Estimates only: a machine-learned model predicted what each named method would give, and no value below is a calculation or measurement. Some random noise has been added.

For the Fe(110)/fluorite-type SrF2(111) junction incorporating a sheet density of 5.8e14 F atoms per cm² (remark: not checked against measurements), the relaxed interfacial work of separation at the ML-predicted r2SCAN level of theory is 0.5 J/m².
The ML-predicted r2SCAN value of the relaxed work of adhesion for a layer of Ir(001) on a substrate of NaF(001) (rock salt structure) with O at 2.1 atoms per nm² sandwiched between them (remark: not checked against measurements) is 0.0 J/m².
Here the work of adhesion (energy per area to part the interface into relaxed surfaces, leaving the impurity where the energy is lower) for Sn(100) on NbO(110) (niobium monoxide structure) with Cr at an areal density of 6.0 nm^-2 where the two meet (remark: this method has passed no lab check, and failed one on pairs that react) is given by ML-predicted r2SCAN+rVV10 as 3.0 J/m².
Method: ML-predicted r2SCAN+rVV10; property: relaxed separation energy per unit area; structure: Mo(110) deposited over Si at a coverage of 1/4 ML on thortveitite-type Y2Si2O7(110) (remark: this method failed a lab check: a work of adhesion's change between two substrates); value: about 1.0 J/m².
System: an interface holding 2.9e14 Si atoms per square centimetre between Co(0001) and La2SiO5(100) (X1 oxyorthosilicate structure) (remark: not checked against measurements); functional: ML-predicted r2SCAN; work of separation after relaxation: 1.53 J/m².
For a system consisting of Ta(110) in contact with ZrO2-ended cubic perovskite-type BaZrO3(001) across an interface containing H at 10.0 atoms per nm² (remark: this method failed a lab check: a work of adhesion's change between two substrates), the ML-predicted r2SCAN+rVV10 interfacial work of separation is 1.2 J/m².
Within ML-predicted r2SCAN, the relaxed work of adhesion for Li(110) deposited over Cl impurities at 2.0e14 cm⁻² on N-ended ε-Fe2N-type Ta2N(-12-11) (remark: not checked against measurements) comes to 1.9 J/m2.
Evaluating the relaxed film-substrate work of separation for Bi(0001) on C49-type TiSi2(010) with 8.0e14 atoms/cm² of Cl where the two meet (remark: this method has passed no lab check, and failed one on pairs that react) with ML-predicted r2SCAN+rVV10 gives 0.4 J/m2.
Evaluating the relaxed work of separation (cost per unit area of detaching the film, with the impurity on the more favourable face) for the Ni(111)/tetragonal zirconia-type ZrO2(101) boundary decorated with 6.6e14 atoms/cm² of N (remark: this method failed a lab check: a work of adhesion's change between two substrates) with ML-predicted r2SCAN+rVV10 gives 1.0 J/m2.
As for Ba(110) deposited over 11.3 Al atoms per square nanometre on MoC(10-10) (tungsten carbide structure) (remark: not checked against measurements), the impurity-modified work of separation with ML-predicted r2SCAN comes out at 1.69 J/m².
Our ML-predicted r2SCAN estimate of the work of separation after relaxation for the Al(111)-on-ε-TaN-type TaN(11-20) interface carrying P at 4.6 atoms per nm² (remark: not checked against measurements) is about 0.87 J/m2.
Method: ML-predicted r2SCAN+rVV10; property: relaxed work of separation; structure: an interface holding F at a coverage of 0.44 ML between Cu3Au(111) and Ni2Si(101) (Co2Si structure) (remark: this method has passed no lab check, and failed one on pairs that react); value: 1.2 J/m2.
Within ML-predicted r2SCAN+rVV10, the work of adhesion (energy per area to part the interface into relaxed surfaces, leaving the impurity where the energy is lower) for Fe2P-type Pd2Si(11-21) covered first with 1.2e15 atoms/cm² of Cl and then with Sn(100) (remark: this method has passed no lab check, and failed one on pairs that react) comes to about 1.17 J/m².
Estimated relaxed interfacial work of separation for Al(001) bonded to LaScO3(100) (orthorhombic perovskite structure) with Ti at a dose of 5.5e14 cm^-2 in between (remark: not checked against measurements) (ML-predicted r2SCAN): 1.47 J/m².
At the ML-predicted r2SCAN level, the interfacial work of separation (both surfaces relaxed, impurity retained by the one that binds it more strongly) for the Ag(001)/scheelite-type HfGeO4(001) stack with S at 9.4 atoms per nm² between the layers (remark: not checked against measurements) is 0.0 J/m².
Evaluating the relaxed work of separation for the NiAl(110)/WB(110) (α-MoB structure) junction incorporating an amount of C equivalent to 3/4 ML (remark: not checked against measurements) with ML-predicted r2SCAN gives about 2.2 J/m².
